Surrogate-model predictions for possibly hypothetical materials:

Calculations on HfSc$_{5}$AlNiPd$_{3}$ (Pm, No. 6) with ML-r2SCAN yield a Θ$_{D}$ of 282 K.